# Values estimated by a neural network for real and hypothetical materials (not calculations)

Calculations on trigonal strontium manganese iridium oxide (SrMnIrO<sub>6</sub>) [P312, trigonal] (at 300 K) with ML-r2SCAN+U yield an isotopically pure lattice thermal conductivity of 7.0 W/(m K).
With ML-r2SCAN with HSE06 band edges, we obtain for ZrW2 on α-Ga2O3(0001) (remark: this method failed a lab check) an electron barrier of 0.17 eV.
Calculations on orthorhombic scandium gallium antimonide (Sc<sub>10</sub>Ga<sub>3</sub>Sb<sub>3</sub>) [Amm2, orthorhombic] with ML-r2SCAN yield a shear modulus of 56 GPa.
Calculations on face-centered cubic Al (100) on top of cubic GaP (110) with ML-r2SCAN+rVV10 with HSE06 band edges (remark: this method failed a lab check) yield an electron barrier of 1.14 eV.
With ML-r2SCAN, we obtain for (Si<sub>0.79</sub>Ti<sub>0.21</sub>)O<sub>2</sub> glass (remark: a learned potential made the glass) a formation energy of -2.94 eV/atom.
With ML-r2SCAN, we obtain for the Au_Ga–Ga_Au double antisite in tetragonal intermetallic SrAu<sub>2</sub>Ga<sub>2</sub> [P4/nmm, tetragonal] (charge: 0) an energy to exchange two nearby atoms of 0.26 eV.
With ML-r2SCAN+U, we obtain for orthorhombic Y<sub>2</sub>Mn<sub>6</sub>Fe<sub>3</sub>Bi<sub>2</sub>O<sub>15</sub> [Ibam, orthorhombic] an electron effective mass of 0.83 electron masses.
With ML-r2SCAN, we obtain for tetragonal intermetallic CsMnCdBi<sub>2</sub> [P4<sub>2</sub>/mmc, tetragonal] a bulk modulus of 23.0 GPa.
With ML-r2SCAN with hybrid band edges, we obtain for GaN with a Sc<sub>0.7</sub>Zr<sub>0.3</sub>ON<sub>0.43</sub> overlayer (remark: a learned potential made the glass; this method failed a lab check) an electron barrier of 0.96 eV.
With ML-r2SCAN+rVV10, we obtain for tetragonal In<sub>3</sub>SbS<sub>4</sub> [P-4m2, tetragonal] a plasma frequency of 1.99 eV.
With ML-r2SCAN+U, we obtain for orthorhombic Ba<sub>2</sub>Y<sub>4</sub>CuPtO<sub>10</sub> [Cmmm, orthorhombic] (remark: without LO-TO splitting) a highest zone-center phonon of 715 cm⁻¹.
Calculations on trigonal niobium vanadium nitride (Nb<sub>4</sub>VN<sub>6</sub>) [P-31m, trigonal] with ML-r2SCAN yield a shear modulus of 171 GPa.